Approximate values from a learned model for real and hypothetical materials (not simulated directly)

| crystal | space group | case | method | remark | result |
|---|---|---|---|---|---|
| interface of Si with Si0.40625Ge0.53125Sn0.0625, coherently strained to (110)-oriented Ge | - | - | ML-HSE06+SOC | - | estimated band gap E_g of Si 0.81 eV |
| Mg6VRh5 intermetallic | Cmmm | - | ML-r2SCAN | - | unscreened free-carrier plasma energy ħω_p 3.96 eV |
| calcium gallium nitride Ca6GaN5 | P6_3/mcm | O at the N position (O_N), in the growth regime where the defect forms most readily | ML-r²SCAN with HSE06 band edges | further charges may be stable | E_form at the VBM (q = +1) -1.33 eV |
| rubidium aluminum selenide RbAlSe2 | I4/mcm | - | ML-r²SCAN+rVV10 | - | vibrational contribution to the free energy at 100 K 23.5 meV/atom |
| titanium nickel carbide Ti4Ni2C3 | Ibam | - | ML-r2SCAN | - | elastic anisotropy index Aᵁ 0.202 |
| Sc4SnC2Sb | P-6m2 | - | ML-r2SCAN | - | elastic anisotropy index Aᵁ 0.049 |
| La2Zr7 | P-31m | - | ML-r2SCAN | - | RMS Fermi velocity 2.94 ×10⁵ m/s |
| Fr4NaAlGaAgBr12 | P-1 | - | ML-r²SCAN+rVV10 shifted to the HSE06 gap | - | ν_d 26.5 |
| MnSnSi2 | P2/c | - | ML-r2SCAN | - | magnetic moment 0.001 μ_B/atom |
| NpZn4Si2O11 | P-1 | at 300 K | ML-r2SCAN | - | median mean free path of heat-carrying phonons 37 nm |
| Ta2PtGa intermetallic | P2_1/m | - | ML-r2SCAN | - | cohesive energy (E_coh) 6.58 eV/atom |
| Ta3AsP6O24 | R3 | - | ML-r2SCAN | - | lattice contribution to the static dielectric constant 13.6 |
| Hf6N5 | C2/m | - | ML-r2SCAN | - | elastic constant C44 145.5 GPa |
| Cr(ScF4)2 | C2/m | - | ML-r²SCAN+U+rVV10 shifted to the HSE06 gap | - | ideal solar cell efficiency η (thickness L = 0.5 μm, direct absorption) 0.3 % |
| praseodymium rhodium boride PrRh4B4 | P4_2/n | - | ML-r2SCAN | - | mean sound velocity v_m 3.56 km s⁻¹ |
| In2O3–Al2O3–SnO2–WO3 glass (47.5 mol% In2O3, 16.4 mol% Al2O3, 19.7 mol% SnO2, 16.4 mol% WO3) | - | - | ML-r²SCAN+rVV10 | a learned potential made the glass | average bond length 2.055 Å |